The (001) surface of K2Pt (I4/mcm) was studied in ML-RPBE, where its oxygen adsorption energy calculated with the RPBE functional equals 0.29 eV.